{"compound": "AuCdKS2", "space_group": "Pcca", "system": "at T = 300 K", "method": "ML-r2SCAN+rVV10", "frequency at which the normalised accumulated lattice thermal conductivity reaches 50% [cm⁻¹]": 26.0}